Estimated by a model fitted to DFT

compound & functional & remark & work per unit area to separate the interface into two free surfaces [J/m²] \\
\hline
Fd$\bar{3}$m YIr$_{2}$ (100) grown on Fm$\bar{3}$m LiBr (110) & surrogate r2SCAN+rVV10 & this method failed a lab check: work of separation & 0.75 \\
P4/mcc NbTe$_{4}$ (110) grown on P6$_{3}$/mmc Ti$_{2}$InN (10$\bar{1}$0) & surrogate r2SCAN+rVV10 & - & 0.98 \\
P42/nmc ZrO2(100) on Ama2 Sr2SnS4(010) & surrogate r2SCAN+rVV10 & - & 0.93 \\
P4/mmm MnGa(001) on I4/mmm Sr3Ti2O7(001) & surrogate r2SCAN+rVV10 & this method failed a lab check: work of separation & 1.41 \\
Fm$\bar{3}$m Ca (111) grown on P4mm PbTiO$_{3}$ (100) & surrogate r2SCAN+rVV10 & this method failed a lab check: work of separation & 2.42 \\
P4$_{2}$/mnm IrO$_{2}$ (100) grown on P4mm BaTiO$_{3}$ (110) & surrogate r2SCAN+rVV10 & this method failed a lab check: work of separation & 2.18 \\
Immm V3B4(110) on Fd-3m Ge(100) & surrogate r2SCAN+rVV10 & this method failed a lab check: work of separation & 2.52 \\
P4$_{2}$/mnm RuO$_{2}$ (110) grown on Pnma TiB (001) & surrogate r2SCAN+rVV10 & - & 6.44 \\